Estimates, from a fitted model

Columns: ML-estimated formation energy [eV/atom]; ML-estimated bulk modulus K [GPa]; ML-estimated linear thermal expansion coefficient [10⁻⁶/K]; ML-estimated room-temperature thermal conductivity [W/mK]
NaIF4: -1.95 23 36 0.9
cadmium silicide Cd<sub>2</sub>Si: 0.02 63 16 7.4
intermetallic Zr<sub>5</sub>Al<sub>3</sub> [P6<sub>3</sub>/mcm]: -0.47 100 10 6.2
sodium erbium fluoride NaErF<sub>4</sub>: -4.00 76 17 4.2
cesium thallium mercury bromide Cs<sub>2</sub>Tl<sub>3</sub>HgBr<sub>7</sub>: -1.16 14 36 0.23
TeCl: -0.36 16 31 1.1
intermetallic Zr<sub>4</sub>Pt<sub>3</sub>: -0.98 160 10 4.6
lead iodide PbI<sub>4</sub>: -0.32 11 35 0.45
KCo(WO<sub>4</sub>)<sub>2</sub>: -2.07 50 13 2.5
strontium copper oxide SrCuO<sub>3</sub>: -1.62 120 15 5.8
Ga2Pd3S2: -0.64 100 14 11
AlRhS3: -0.91 110 9 4.7
In8Rh9 [R-3m]: -0.52 160 13 41
CoSi2PO8: -2.56 65 7.2 3.4
CeGaO3 (cerium gallate) [Pnma, No. 62]: -3.10 180 11 4.5
Cs3AlI6: -1.49 10 40 0.35
GaCl: -0.92 18 27 1.3
Ba2MnGa2Se6: -1.39 40 12 0.8
SeS<sub>2</sub>: 0.00 11 31 2.2
cesium sodium cerium bromide Cs<sub>2</sub>NaCeBr<sub>6</sub>: -2.16 16 29 0.58
tin germanide Sn<sub>0.41</sub>Ge<sub>0.59</sub>: 0.02 62 6.3 8
Na2N2: -0.09 32 34 9
intermetallic Y<sub>2</sub>Rh: -0.63 68 13 5.7
mercury aluminum chromium oxide HgAl<sub>0.1</sub>Cr<sub>1.9</sub>O<sub>4</sub>: -1.90 180 5.5 4.5